1. Mn2GaY (P4/mmm): ML-r2SCAN root-mean-square Fermi velocity 3.15 ×10⁵ m/s
2. orthorhombic YGa$_2$Al$_4$ (Cmmm): ML-r2SCAN imaginary dielectric function ε$_2$ (interband only) at 2 eV 33.7
3. Nb$_5$Si$_3$(110) on top of CuSbS$_2$(001): ML-r2SCAN+rVV10 shortest interatomic distance across the interface 2.34 Å
4. La3Pt4Si2 (C2/m): ML-r2SCAN lowest bare plasma energy over all polarisations 2.20 eV